Learned estimates of DFT results for materials that may not exist (not first-principles results).

Task: estimate the ML-r2SCAN meta-GGA result for VRh<sub>5</sub>Al<sub>4</sub> (P4/mmm).
Answer: unscreened free-carrier plasma energy ħω_p 3.5 eV

Q: What does ML-r2SCAN meta-GGA give for NbFeNiPd (Pmmm)?
A: The unscreened free-carrier plasma energy ħω_p is 3.7 eV.

Task: estimate the ML-r2SCAN meta-GGA result for Al3Si2Sn9Ge6 (P63/mmc).
Answer: unscreened free-carrier plasma energy ħω_p 2.1 eV

Task: estimate the ML-r2SCAN meta-GGA result for La2Co4Ga3Sn (P-4m2).
Answer: unscreened free-carrier plasma energy ħω_p 2.3 eV

Q: What does ML-r2SCAN+rVV10 give for ordered YSb<sub>0.5</sub>P<sub>0.5</sub> (R-3m)?
A: The unscreened free-carrier plasma energy ħω_p is 2.4 eV.

Task: estimate the ML-r2SCAN meta-GGA result for MgPt<sub>3</sub>Rh (C2/c).
Answer: unscreened free-carrier plasma energy ħω_p 3.7 eV

Task: estimate the ML-r2SCAN meta-GGA result for Sc8PtCu2 (C2/m).
Answer: unscreened free-carrier plasma energy ħω_p 1.5 eV

Task: estimate the ML-r2SCAN meta-GGA result for Bi2IrHf (Cmcm).
Answer: unscreened free-carrier plasma energy ħω_p 3.7 eV